Surrogate-model predictions

According to ML-estimated r2SCAN+rVV10, a film of orthorhombic CaBr$_{2}$(010) on rhombohedral RbNdO$_{2}$(10$\bar{1}$4) has a work of separation of 0.4 J/m². According to ML-estimated r2SCAN+rVV10, a film of hexagonal LaZn$_{5}$(0001) on cubic TbMg(111) has a work of separation of 2.6 J/m². At the ML-estimated r2SCAN+rVV10 level, a film of orthorhombic NiSi(011) on tetragonal CuAu(110) shows a work of separation of 2.7 J/m². According to ML-estimated r2SCAN+rVV10, Pm-3m LaZn(110) on P21/c TaON(100) (remark: this method failed a lab check: work of separation) has a work of separation of 1.8 J/m². At the ML-estimated r2SCAN+rVV10 level, a film of hexagonal NbB$_{2}$(0001) on monoclinic Ta$_{2}$O$_{5}$(110) (remark: this method failed a lab check: work of separation) shows a work of separation of 2.3 J/m². According to ML-estimated r2SCAN+rVV10, a film of cubic Co(110) on orthorhombic Pd$_{3}$Te$_{2}$(010) has a work of separation of 2.8 J/m². At the ML-estimated r2SCAN+rVV10 level, a film of tetragonal Mo$_{2}$B(101) on cubic BaS(100) (remark: this method failed a lab check: work of separation) shows a work of separation of 1.3 J/m². According to ML-estimated r2SCAN+rVV10, a film of cubic YAg(100) on cubic MgCu$_{2}$(100) has a work of separation of 2.8 J/m². According to ML-estimated r2SCAN+rVV10, a film of cubic Pd$_{13}$Te$_{3}$(111) on hexagonal Ti$_{2}$AlC(0001) has a work of separation of 4.3 J/m². According to ML-estimated r2SCAN+rVV10, a film of orthorhombic NiSb$_{2}$(010) on hexagonal BN(0001) (remark: this method failed a lab check: work of separation) has a work of separation of 0.3 J/m². At the ML-estimated r2SCAN+rVV10 level, a film of hexagonal Mg(0001) on orthorhombic NaMgF$_{3}$(010) (remark: this method failed a lab check: work of separation) shows a work of separation of 0.4 J/m². At the ML-estimated r2SCAN+rVV10 level, a film of cubic NiO(100) on orthorhombic RuP$_{2}$(101) shows a work of separation of 1.3 J/m². According to ML-estimated r2SCAN+rVV10, a film of cubic PaIr$_{3}$(110) on cubic Pd(111) has a work of separation of 4.2 J/m². At the ML-estimated r2SCAN+rVV10 level, P63mc ZnO(0001)A on P-3m1 SrZn2As2(0001) shows a work of separation of 1.6 J/m². According to ML-estimated r2SCAN+rVV10, a film of rhombohedral RbIO$_{3}$(11$\bar{2}$0) on tetragonal HgI$_{2}$(001) has a work of separation of 0.2 J/m². According to ML-estimated r2SCAN+rVV10, Im-3m Ir3Ge7(100) on P42/mnm MnO2(100) (remark: this method failed a lab check: work of separation) has a work of separation of 1.6 J/m².